Properties predicted by machine learning:

ML-r2SCAN predicts that Sr3TiGeO7 (I4mm) has a static dielectric constant κ of 41.3.

ML-r²SCAN and HSE06 gives NiCN₂ (#194) a static dielectric constant κ of 10.1.